Within ML-r²SCAN, Ir2Ga3Y3O12 (Ia-3d) is found to have a volumetric mass density of 7.34 g/cm³.